CaIr2GaIn [P-3m1] was studied in ML-DFT-r2SCAN, where its bare plasma frequency ω_pl equals 3.96 eV.
Within ML-r2SCAN+U, CrMgF₆ [No. 148] is found to have an E_f of -3.13 eV per atom.